Estimates, from a fitted model

# ML-estimated band gap energy [electron volts]; ML-estimated heat of formation [eV/atom]; ML-estimated melting point [K]; ML-estimated thermal conductivity [W/(m K)]; ML-estimated maximum zone-centre phonon frequency [cm⁻¹]
CdCu2GeS3Se = 1.86 -0.49 1187 1.73 377
AlO8Sb2Sm = 3.81 -2.50 1757 5.4 847
N3NaSn2 = 1.82 -0.16 1438 14.1 704
BaGe4N7Y = 3.46 -0.69 1896 4.48 902
Na2O6Se2Zn = 4.89 -1.49 875 1.53 813
CaZr0.8Ti0.2O3 = 4.19 -3.60 2381 2.65 786
GdSnBiS2O3 = 1.90 -1.88 1402 1.66 537
BaLa2NiO5 = 2.33 -2.99 2165 2.20 728
Ho0.95Yb0.05CoO3 = 1.48 -2.66 2084 3.79 688
Ba2.85Sr0.15Al2N4 = 2.43 -1.15 1650 1.62 730
SrAg2SnTe4 = 0.77 -0.59 1038 0.471 183
AsCdCs = 0.54 -0.50 1077 1.45 171
CoCs2S2 (Ibam) = 2.32 -1.09 1147 1.04 374
Ce0.6Nd0.4DyS3 = 1.38 -2.36 1921 1.07 325
Gd4Ga0.9Nd0.1SbS9 = 2.27 -1.77 1499 0.77 384
FeNaO4Pb2 = 2.25 -1.45 1160 2.26 640